Estimated by a model fitted to DFT

Compound  Functional  Remark  Ideal work of separation (W$_{sep}$) [J/m2]
ZrIr$_3$ (110) [Pm$\bar{3}$m]/CdTe (110) [F$\bar{4}$3m]  surrogate r2SCAN+rVV10  this method failed a lab check: work of separation  2
HgF$_2$ (110) [Fm$\bar{3}$m]/Si$_3$N$_4$ (10$\bar{1}$0) [P31c]  surrogate r2SCAN+rVV10  -  2.7
VB$_2$ (10$\bar{1}$2) [P6/mmm]/InN (11$\bar{2}$0) [P6$_3$mc]  surrogate r2SCAN+rVV10  this method failed a lab check: work of separation  3.37
FePt (001) [P4/mmm]/Zr$_3$O (10$\bar{1}$1) [R$\bar{3}$c]  surrogate r2SCAN+rVV10  -  4.31